Machine-learned estimates follow: all values approximate what the named method would give, and none is a calculation or measurement. Some random noise has been added.

Next is interstitial N next to interstitial vanadium in diamond-cubic Ge (Fd-3m), where ML-estimated DFT-HSE06 puts the binding energy of the complex for neutral pair from neutral constituents (energy cost of separating the pair) at about 2.45 eV.
ML-estimated DFT-HSE06 predicts the interstitial-to-cluster binding energy for Si-I containing a single Mo interstitial attached to the vacancy-centred Ge2V cluster (remark: all defects neutral) to be 2.8 eV.
For Ge-site F neighboring Si-site Sc (F_Ge–Sc_Si) in zinc-blende Si0.5Ge0.5 (F-43m, No. 216, alloy in an ordered configuration), we find the ML-estimated DFT-HSE06 E_bind (neutral defects, energy cost of separating the pair) to be about 3.7 eV.
Property: attachment energy (one extra neutral interstitial joining a neutral cluster, positive if bound); system: the defect in silicon (Si) made by adding one Ag atom in an interstitial position to a vacancy with four C on neighbouring lattice sites; ML-estimated DFT-HSE06 value: 3.8 eV.
The ML-estimated DFT-HSE06 binding energy Eb for neutral defects (isolated defects minus complex) for the Cr_Si–La_Ge pair in zinc-blende Si₀.₅Ge₀.₅ (No. 216, ordered alloy) is 2.40 eV.
Within ML-estimated DFT-HSE06, the association energy (neutral pair from neutral constituents, positive means attraction) for the (Zn_Ge–Mo_i) defect complex in germanium comes to about 1.9 eV.
For the complex formed when an extra Cl atom between lattice sites joins a dopant-vacancy complex of composition SeV in Si, ML-estimated DFT-HSE06 gives the neutral-interstitial binding energy as 4.0 eV.
Within ML-estimated DFT-HSE06, the attachment energy (one extra neutral interstitial joining a neutral cluster, positive if bound) for interstitial C added to a vacancy with one In on neighbouring lattice sites in Si-I comes to about 5.22 eV.
